ML estimates for known or invented materials (not simulated directly):

With ML-r²SCAN+U+rVV10 shifted to the HSE06 gap, we obtain for Cl3CrIN (space group P-1) an ideal PCE at 0.5 μm absorber thickness (direct transitions only) of 12.3 %.
Calculations on As3Br3CaO4 (space group I4mm) with ML-r²SCAN+rVV10 yield a m_n* parallel to the (001) plane of 0.33 m₀.